Formula; Space group; Method; Resistivity ρ at 300 K [micro-ohm cm]
MnGa; P4/mmm; ML-DFT-PBEsol; 19
CoNi2Pd; P4/mmm; ML-DFT (r2SCAN); 2.8
Co3Pd4B3; P63mc; ML-DFT (r2SCAN); 34
ScHfC2; R-3m; ML-DFT (r2SCAN); 10